Surrogate-model predictions

| compound | functional | remark | separation work [J/m2] |
|---|---|---|---|
| P-3m1 CaZn2P2(0001) on R-3m GaGeTe(0001) | ML-r2SCAN+rVV10 | - | 0.46 |
| film of Ag2ZnSiS4(010) (Pc) on gadolinium niobate (22-1) (C2/c) | ML-r2SCAN+rVV10 | - | 0.96 |
| I41/amd Sn(100) on C2/m Ni3Sn4(100) | ML-r2SCAN+rVV10 | - | 2.18 |
| Pm-3m MgPd(110) on Pm-3n Nb3Ge(110) | ML-r2SCAN+rVV10 | - | 2.87 |
| film of platinum manganese (110) (P4/mmm) on calcium fluoride (110) (Fm-3m) | ML-r2SCAN+rVV10 | this method failed a lab check: work of separation | 0.93 |
| Im-3m Na(110) on Pnma LaScO3(100) | ML-r2SCAN+rVV10 | this method failed a lab check: work of separation | 0.68 |
| film of chromium tetraboride (100) (Pnnm) on Bi2GeO5(100) (Cmc21) | ML-r2SCAN+rVV10 | this method failed a lab check: work of separation | 3.54 |
| film of PtSb(10-10) (P63/mmc) on thorium monophosphide (100) (Fm-3m) | ML-r2SCAN+rVV10 | - | 1.33 |
| film of beryllium(0001) (P63/mmc) on tantalum diboride (10-12) (P6/mmm) | ML-r2SCAN+rVV10 | - | 3.14 |
| film of TaNi3(010) (Pmmn) on magnesium fluoride (101) (P42/mnm) | ML-r2SCAN+rVV10 | this method failed a lab check: work of separation | 1.14 |
| film of titanium disilicide (001) (Cmcm) on LaCd(100) (Pm-3m) | ML-r2SCAN+rVV10 | - | 2.42 |
| film of tetraindium triselenide (010) (Pnnm) on RbLaS2(10-14) (R-3m) | ML-r2SCAN+rVV10 | - | 0.26 |